Machine-learning estimates, not calculations

## NbC(001) with an Ag(001) overlayer
ML-predicted r2SCAN+rVV10 results
remark: this method has passed no lab check, and failed one on pairs that react
work of separation: 1.7 J/m²

## tetragonal CoSn2(101) on top of hexagonal LiPd(10-10)
ML-predicted r2SCAN+rVV10 results
work of separation: 2.4 J/m²

## Fm-3m Mg2Sn(110) on C2/m In2Ge2O7(110)
ML-predicted r2SCAN+rVV10 results
work of separation: 1.8 J/m²

## P4/mmm FePt(101) on I4/mcm Ta2B(101)
ML-predicted r2SCAN+rVV10 results
work of separation: 4.2 J/m²